Neural-network predictions for known or invented materials (not simulated directly):

ML-r2SCAN predicts that amorphous Ga81Al19 oxide (remark: a learned potential made the glass) has a static dielectric constant ε_0 of 10.7.

ML-r2SCAN gives melt-quenched amorphous In0.56Pb0.31Zr0.13O1.41 (remark: a learned potential made the glass) a static dielectric constant ε_0 of 19.4.

ML-r2SCAN predicts that melt-quenched amorphous Zr0.05Si0.51N0.44 (density 2.334 g/cm³) (remark: a learned potential made the glass) has a static dielectric constant ε_0 of 11.0.

ML-r2SCAN predicts that melt-quenched amorphous Si-B-H (22 at.% B and 16 at.% H, balance Si, density 2.361 g/cm³) (remark: a learned potential made the glass) has a static dielectric constant ε_0 of 18.3.

ML-r2SCAN predicts that glassy In0.52Si0.26Sn0.22Ox (remark: a learned potential made the glass) has a static dielectric constant ε_0 of 12.3.

ML-r2SCAN predicts that melt-quenched amorphous Ag0.38Te0.35Se0.27 (remark: a learned potential made the glass) has a static dielectric constant ε_0 of 28.1.

ML-r2SCAN predicts that melt-quenched amorphous Ba0.72Se0.28 (remark: a learned potential made the glass) has a static dielectric constant ε_0 of 17.4.

ML-r2SCAN predicts that melt-quenched amorphous Zr0.84Si0.16O2 (remark: a learned potential made the glass) has a static dielectric constant ε_0 of 19.9.

ML-r2SCAN gives melt-quenched amorphous Zr0.3Ti0.29Hf0.24Lu0.17O1.915 (remark: a learned potential made the glass) a static dielectric constant ε_0 of 21.8.

ML-r2SCAN gives amorphous Bi76Pd24 oxide (remark: a learned potential made the glass) a static dielectric constant ε_0 of 23.9.

ML-r2SCAN predicts that melt-quenched amorphous zirconium aluminum phosphorus oxynitride (Al/(Zr+Al+P) = 0.16, P/(Zr+Al+P) = 0.06, N/(N+O) = 0.15) (remark: a learned potential made the glass) has a static dielectric constant ε_0 of 21.5.

ML-r2SCAN gives amorphous Ta84Ti12Si4 oxide (remark: a learned potential made the glass) a static dielectric constant ε_0 of 18.9.